Q: What does ML-DFT-r2SCAN give for Fe2NiMo9S15 (C2/m)?
A: The predicted band-gap energy is 0.0 eV.

Task: estimate the ML-DFT-r2SCAN result for ordered Ga2Ge0.25Si0.75O4 (#8).
Answer: predicted band-gap energy 3.0 eV